* BaAl2(P2O7)2 [P-1], N on O's site: ML-HSE06 (remark: further charges may be stable) charge-state transition level (+/0) referenced to the VBM 0.89 eV
* Pt9YSb2 [P2/m]: ML-r2SCAN predicted E_gap 0.00 eV